A machine-learned model estimated all of the following values to approximate the stated functional; they are not calculations or measurements. Some random noise has been added.

The predicted separation energy per unit area (after relaxation, impurity kept on the side that minimizes the energy) for the Mo(110)/rhombohedral perovskite-structured LaAlO₃(101̄4) interface after the addition of Ti at 7.4 atoms per nm² (remark: this method failed a lab check: a work of adhesion's change between two substrates), using surrogate r2SCAN+rVV10, is 2.03 J m⁻².
The surrogate r2SCAN+rVV10 number for the relaxed work of separation of the Cu(111)-on-B-terminated rhenium diboride-structured ReB₂(0001) interface carrying 7.9e14 B atoms per square centimetre (remark: this method has passed no lab check, and failed one on pairs that react) is about 2.4 J m⁻².
The surrogate r2SCAN+rVV10 number for the relaxed work of adhesion of Ir(001) bonded to Al₂O₃(100) (β-gallia type) with a sheet density of 4.6e14 F atoms per cm² in between (remark: this method failed a lab check: a work of adhesion's change between two substrates) is 0.9 J m⁻².
Within surrogate r2SCAN+rVV10, the relaxed interfacial work of separation for the Cd(0001)/B-terminated aluminium diboride-structured AlB₂(0001) stack with 11.0 N atoms per square nanometre between the layers (remark: this method has passed no lab check, and failed one on pairs that react) comes to 0.7 J m⁻².
The surrogate r2SCAN+rVV10 functional places the work of separation (relaxed, with the impurity staying on whichever surface gives the lower energy) for the Ag(001)-on-ZrO₂(101) (tetragonal zirconia type) interface carrying Al at a dose of 4.4e14 cm^-2 (remark: this method failed a lab check: a work of adhesion's change between two substrates) at 1.1 J m⁻².
Using surrogate DFT-r2SCAN, we find that the relaxed work of separation for rock salt-structured ZrC(110) coated with In(101), with 7.5 atoms of C per square nanometre at the boundary (remark: not checked against measurements) is 0.4 J m⁻².
For the work of separation after relaxation for TiAl(101) bonded to Al-terminated 211 MAX-structured Ti₂AlN(0001) with F impurities at 9.3e14 cm⁻² in between (remark: not checked against measurements), the surrogate DFT-r2SCAN value is 0.50 J m⁻².
